A machine-learned model estimated all of the following values to approximate the stated functional; they are not calculations or measurements. Some random noise has been added.

With exchange and correlation described by ML-HSE06, the pairing energy (isolated neutral defects minus neutral pair, positive if bound) for the first-neighbour pair formed by Mn at an interstitial site and the Ru_C substitutional defect in C is about 3.7 eV.
If you need the relaxed work of separation for a film of Os(0001) on C-ended tungsten carbide-type WC(0001) with 10.3 atoms/nm² of H at the interface (remark: not checked against measurements), ML-r2SCAN gives about 1.88 J/m2.
The entry for the O_i defect sitting between the Sb film and the SiGe(001) surface (remark: an idealized interface) records the ML-r2SCAN segregation energy as about -0.6 eV.
Property: pair dissociation energy (energy needed to split the neutral pair into isolated neutral defects); system: Na substituting for Al as a nearest neighbour of substitutional Ba on the Al site in rhombohedral LaAlO3; ML-HSE06 value: -0.17 eV.
Estimated defect binding energy (pair and separate parts all uncharged, positive means bound) for the first-neighbour pair formed by a single Mo atom replacing Ge and an interstitial Mo atom in Ge (ML-HSE06): about 2.3 eV.
The value we adopt for the ML-r2SCAN interfacial segregation energy of a single Mg atom replacing Si located at the Si(001)/HfGe2 boundary (remark: an idealized interface) is -2.45 eV.
Based on ML-r2SCAN+rVV10, the separation energy per unit area (after relaxation, impurity kept on the side that minimizes the energy) for a film of Ca(111) on N-ended ε-Fe2N-type Ta2N(11-21) with Cr at an areal density of 2.9 nm^-2 at the interface (remark: this method has passed no lab check, and failed one on pairs that react) is estimated at 1.9 J/m².
For an interstitial Ag atom directly beside Mn substituting for Ge in SiGe (F-43m) (remark: all defects neutral), the defect-pair binding energy at the ML-HSE06 level of theory is 1.9 eV.
If you need the pair binding strength (energy by which the neutral pair lies below its separate neutral constituents) for Te on the Se sublattice adjacent to a single Ta adatom in monolayer WSe2, ML-HSE06 gives about -1.41 eV.
Note on Co at an interstitial site sitting between the PtTe2 film and the Si(110) surface (remark: an idealized interface): bulk-to-interface transfer energy (dopant energy at the best interface site minus that in the semiconductor) with ML-r2SCAN is -1.7 eV.
The ML-HSE06 number for the pair binding energy of Bi at a site normally held by O and the Se_O substitutional defect side by side in quartz-type GeO2 (remark: all defects neutral) is -0.1 eV.
For a vacancy on the O sublattice as a nearest neighbour of Zr on the Cu sublattice in cuprite Cu2O, we find the ML-HSE06 pair binding strength (energy by which the neutral pair lies below its separate neutral constituents) to be 0.4 eV.
For reference, the ML-r2SCAN separation energy per unit area (after relaxation, impurity kept on the side that minimizes the energy) for the Ni(001)-on-fluorite-type CaF2(111) interface carrying O impurities at 7.9e14 cm⁻² (remark: not checked against measurements) is 0.29 J/m2.
Question: For rutile-type IrO2(101) coated with Ag(001), with 3.1e14 atoms/cm² of S at the boundary (remark: this method has passed no lab check, and failed one on pairs that react), what is the relaxed work of separation (cost per unit area of detaching the film, with the impurity on the more favourable face) in ML-r2SCAN+rVV10? Answer: 1.2 J/m².
Method: ML-r2SCAN; property: interface segregation energy; structure: a single Ru interstitial in the interfacial region of amorphous Al2Si2O7/Ge(001) (remark: an idealized interface; a learned potential made the glass); value: -1.1 eV.
Within the ML-HSE06 approximation, the pairwise binding energy for N occupying one O site next to an interstitial Zr atom in GeO2 (P3121) (remark: all defects neutral) takes the value 3.7 eV.
Applied to P on the Te sublattice with Au substituting for Cd as its nearest neighbour in CdTe, ML-HSE06 gives the defect binding energy (pair and separate parts all uncharged, positive means bound) as 0.3 eV.
